Estimates, from a fitted model

Columns: ML-estimated electrical resistivity [μΩ cm]; ML-estimated volume per atom [Å³]; ML-estimated shear modulus [GPa]
Fe2(Zn2Ge)3 | 92, 15.3, 52
TiC$_{6}$ | 47.9, 8.6, 156
Hf0.4Mn1.6CoGa | 113, 13.3, 80
Ta$_{0.98}$Cr$_{2}$Ir$_{0.02}$ | 44.3, 14.0, 97
YIn0.95Ag2Al0.05 | 28.7, 21, 26.6
K2W6O6 (P63/m) | 89, 14.9, 55
Zr$_{5}$SnP$_{3}$ | 122, 18.6, 76
EuMn$_{5}$ | 199, 16.9, 43.5
In0.28Sn6.72Ru3 | 99, 20, 46.1
Fe2NdBAs | 199, 14.6, 70
Pr(Al3Rh)4 | 73, 16.1, 77
Rh2NdB2C | 61, 12.6, 61
Hf$_{0.35}$Ta$_{0.65}$P$_{2}$ | 85, 16.0, 106
MoFe$_{3}$ | 71, 12.3, 105
B$_{2}$Co$_{0.15}$GaNi$_{1.85}$Tm | 48.6, 11.9, 89
Ga2Fe2Ho | 98, 16.4, 46.7
Ce$_{2}$Pd$_{2}$F | 95, 21, 25.5
NdBa | 79, 47, 9.4
TbZnIn | 44.4, 23, 45.7
hexagonal Y$_{5}$Si$_{1.6}$Ge$_{1.4}$ (P6$_{3}$/mcm) | 128, 24, 56
YbSi$_{3}$Pd | 53, 17.3, 49.5
TbInGe$_{3}$ | 49.4, 21, 32.5
BaPt$_{3}$Si | 50, 19.4, 48.4
LuNi$_{2}$Ge$_{2}$ | 37.8, 15.5, 45.8
Ti$_{0.8}$Sr$_{0.2}$ | 93, 23, 25.5
GdPdTe5 | 74, 29, 19.2
Eu$_{2}$Ni$_{12}$As$_{7}$ | 120, 14.2, 53
SrRh | 25.7, 26, 21.8
O0.04Li0.96 | 11.5, 20, 4.50
MnPd$_{2}$ | 17.2, 14.9, 58
CaCo$_{3}$Sn | 105, 16.3, 41.5
Cu$_{2}$Ag | 2.56, 13.6, 38.8